Estimates, from a fitted model

Each compound, then its ML-estimated bulk modulus [GPa]
LaSi6 90
In0.5336Al0.0054Nb3Te4 74
Mg0.1Co1.9SiO4 150
SrSiF6 52
As8Se3 (#12) 35
V5Se8 73
PrAu0.84Ga0.16O3 130
Na0.88Li0.12Mg0.46Ti0.54Si2O6 (#15) 100
KAu 20
YP6 60
HgSe0.84S0.16 56
Ba0.092Hf0.828Se 90
Na2Ce9B2Ru3S26 62
Cr2GeO4 130
TeO4Br6 10
Gd2SI2O11 60
CsAlGeO4 46
RuS1.57O0.4 200
CdIn1.75Ga0.25S4 74
Sr2HfO4 130
Na0.96In0.8Pt1.2O4 140
Te2AgNi 67
Tm0.66Dy0.34Al2 90
K1.7Pb0.3CeP2O8 56